A fitted model's guesses (not first-principles results).

Calculations on a cubic Ir (110)/tetragonal ZnSnAs2 (110) stack with ML-r2SCAN+rVV10 (remark: this method failed a lab check) yield an ideal work of separation of 3.41 J/m².
Calculations on GaSO4F [C2/c, no. 15] with ML-r2SCAN yield an incompressibility of 77 GPa.
With ML-HSE06, we obtain for Ba2BiH2 [I4/mmm] a predicted VBM–CBM gap of 0.00 eV.
Calculations on O migration by the vacancy mechanism in TiRu2O7 [P21212] (path: the easiest) with ML-r2SCAN on a learned potential's paths yield an activation energy for migration of 0.89 eV.
Calculations on Rh2CoLu3La6S18 [P21/c, no. 14] with ML-r2SCAN yield a hole effective mass m_p* of 2.55 m_e.
With ML-r2SCAN, we obtain for MgB36N36 [P-3m1, no. 164] an average electron effective mass of 0.69 m_e.
With ML-r2SCAN, we obtain for TiCrSr4S8 [Pmc21, no. 26] an incompressibility of 44.8 GPa.
With ML-r2SCAN+rVV10, we obtain for a monoclinic Ta6S (001)/cubic LaAlO3 (110) stack (remark: this method failed a lab check) an ideal work of separation of 2.12 J/m².
Calculations on the InGaAs (87.5% In)/In0.1875Ga0.8125As0.625P0.375 heterojunction (substrate: InP(001)) with ML-HSE06+SOC (remark: this method failed a lab check) yield a ΔE_v (In0.875Ga0.125As relative to In0.1875Ga0.8125As0.625P0.375) of 0.08 eV.
With ML-r2SCAN+rVV10, we obtain for BiCa4Te2I(114) surface [I4/mmm, no. 139] an E_vac − E_VBM of 4.15 eV.
Calculations on P-3m1 MgCl2(0001) on F-43m AlP(110) with ML-r2SCAN+rVV10 with HSE06 band edges yield a ΔE_v (MgCl2 relative to AlP) of -2.84 eV.
Calculations on monolayer α-In2Se3 (octahedral In down)/Nb (110) with ML-r2SCAN+rVV10 yield an unrelaxed interfacial cleavage energy of 5.91 J/m².
With ML-r2SCAN+rVV10, we obtain for Ti12CdAg2Hg3Rh [I4/mmm] a shear modulus G of 53 GPa.
Calculations on Si replacing Ga (Si_{Ga}) in Ga4As3P [P-43m, no. 215] with ML-r2SCAN with HSE06 band edges (remark: further charges may be stable) yield a (+/0) CTL above the VBM of 1.64 eV.
With ML-r2SCAN, we obtain for HfRa6O8 [Fm-3m, no. 225] an average LTC at room temperature excluding isotope scattering, from r2SCAN Boltzmann transport calculations of 1.43 W/(m K).
With ML-r2SCAN+U, we obtain for LiY7Cu7CrF40 [P1] a shear modulus G of 30.4 GPa.
With ML-r2SCAN, we obtain for Cu2Zn4Nb3ZrP6 [Fm-3m, no. 225] a plasma energy ħω_p of 3.29 eV.
With ML-r2SCAN+rVV10 with HSE06 band edges, we obtain for the pyrite-type PtAs2 (100)/cubic ScPtSb (110) heterojunction, coincidence cell 2 a ΔE_v (PtAs2 relative to ScPtSb) of -0.68 eV.
Calculations on Ir2HfMg(210) surface [Fm-3m, no. 225] with ML-RPBE yield an energy of hydrogen adsorption with the revised Perdew–Burke–Ernzerhof (RPBE) functional of -0.78 eV.
Calculations on Hf5Ge3N [P63/mcm, no. 193] with ML-r2SCAN yield an incompressibility of 162 GPa.
With ML-r2SCAN, we obtain for a neutral Mn vacancy defect (Vac_{Mn}) in NiGa2Mn2Ti8Mg14 [P2/m, no. 10] (at the Mn-rich extreme) an E_f of 1.03 eV.
Calculations on the crystalline Tc3Mo/a-ZrO2 interface with ML-r2SCAN (remark: a learned potential made the glass; this method failed a lab check) yield an effective metal work function of 4.17 eV.
Calculations on Cu3VGe5Se2S7 [R3m, no. 160] with ML-r2SCAN yield a static dielectric constant ε_0 of 23.7.
With ML-r2SCAN with hybrid band edges, we obtain for AlGaAs2 with an a-ErLaO4 overlayer (remark: a learned potential made the glass; this method failed a lab check; 4f levels left out) a CBO (ErLaO4 relative to AlGaAs2) of 1.31 eV.